Surrogate-model predictions

We ran ML-estimated HSE06 on the Be_i-Na_i pair in monoclinic HfO2 and found that its charge-neutral pair binding energy is 0.48 eV.